Surrogate-model predictions.

ML-hybrid DFT (HSE06) run on tetragonal GaI₅Tl₄ (P-4) finished: predicted E_gap = 2.52 eV
ML-evGW0 run on trigonal AsLa₂Na₆P₃ (P-3m1) finished: predicted E_gap = 1.74 eV
ML-r2SCAN+rVV10 with HSE06 band edges run on ZrSi (010)/InSe (0001) [P-6m2] interface (remark: this method failed a lab check) finished: Schottky barrier height for electrons = -0.01 eV
ML-r2SCAN+rVV10 run on Rb4Li4TeSe3 (P63/mmc) finished: electron band mass = 0.30 m_0
ML-DFT (r2SCAN) run on hexagonal Nb₂TaZr₆ (P6/mmm) finished: G = 41.2 GPa
ML-DFT (r2SCAN) run on triclinic CGaGe₅La₅Ru₂Si₂(1-21) surface (P1) finished: work function = 3.55 eV
ML-r2SCAN+rVV10 run on monoclinic ordered Ga₀.₅Al₁.₅S₃(10-1) surface (C2) finished: surface energy σ = 0.60 J m⁻²
ML-DFT (r2SCAN) run on orthorhombic O₄SbSn (Cmmm) finished: incompressibility = 183 GPa
ML-HSE06+SOC run on In₀.₁₈₇₅Al₀.₀₆₂₅Ga₀.₇₅As/Si₀.₇₁₈₇₅Ge₀.₂₅Sn₀.₀₃₁₂₅ interface, pseudomorphic on GaAs₀.₃₇₅P₀.₆₂₅(001) (remark: this method failed a lab check) finished: valence band discontinuity ΔEv (positive if higher in In₀.₁₈₇₅Al₀.₀₆₂₅Ga₀.₇₅As) = 0.14 eV
ML-r2SCAN+U and HSE06 run on tetragonal F₆Fe₂Ni (P4₂/mnm) finished: ε_inf = 2.39
ML-r2SCAN+rVV10 with HSE06 band edges run on SnSe (010) [Cmcm]/monoclinic ZrO₂ (11-1) interface finished: valence band discontinuity ΔEv (positive if higher in SnSe) = 3.54 eV
ML-r2SCAN+rVV10 with HSE06 band edges run on VSe₂ contact to monolayer Bi₂Te₃ (remark: this method failed a lab check) finished: Schottky barrier height for electrons = 0.03 eV
ML-DFT (r2SCAN) run on hexagonal CoGaPt (P-6m2) finished: G = 55 GPa
ML-DFT (r2SCAN) run on FeCo7 (Fm-3m), neutral Fe vacancy, Fe-rich finished: formation energy = 1.93 eV
ML-r2SCAN+rVV10 run on Ac2SeS2 (P-3m1), at 300 K finished: isotope-pure lattice thermal conductivity (LTC) = 4.1 W/m·K
ML-DFT (r2SCAN) run on triclinic Au₄Ga₃InMg₈S₁₆ (P-1) finished: isotopically pure average lattice thermal conductivity at 300 K (r2SCAN, BTE) = 0.82 W/m·K
ML-DFT (r2SCAN) run on Pb5Ti5O14 (P1) (remark: without LO-TO splitting) finished: highest Γ-point phonon frequency = 761 1/cm
ML-DFT (r2SCAN) run on hexagonal Ga₂PdPo₂Ra₂ (P6₃/m) finished: effective mass (holes) = 0.62 m_0
ML-G0W0 with spin-orbit coupling run on orthorhombic GdN₄NbSi (Fddd) finished: predicted E_gap = 2.41 eV
ML-DFT (r2SCAN) run on monoclinic Ba₂N₁₈Ta₃W₆Y₃ (Cm) finished: incompressibility = 190 GPa
ML-r2SCAN with HSE06 band edges run on tetragonal Ag₂LiS₄V (I-42m), vanadium-on-Li antisite (remark: further charges may be stable) finished: (0/−) charge transition level above the VBM = 1.52 eV
ML-DFT (r2SCAN) run on amorphous S72Y21Ta7 oxynitride with 29% N (remark: a learned potential made the glass) finished: formation energy per atom = -2.02 eV per atom
ML-RPBE run on orthorhombic Al₅Ni₂Th(103) surface (Immm) finished: DFT-RPBE adsorption energy E_ads of H = -0.35 eV
ML-hybrid DFT (HSE06) run on amorphous Se-Si-Sb-Te (16 at.% Si, 12 at.% Sb and 9 at.% Te, balance Se) (remark: a learned potential made the glass) finished: predicted bandgap energy with band tails omitted = 2.11 eV